ML estimates for possibly hypothetical materials (not simulated directly)

ML-r²SCAN+rVV10 with HSE06 band edges predicts that the lithium tantalate (10−10) (lithium niobate type)/CuAu(101) interface has an electron Schottky barrier of 1.71 eV.
ML-r²SCAN+rVV10 with HSE06 band edges predicts that the tetragonal strontium orthotitanate (001)/orthorhombic cesium lead bromide (010) heterointerface has a hole barrier from Sr2TiO4 into CsPbBr3 of -1.42 eV.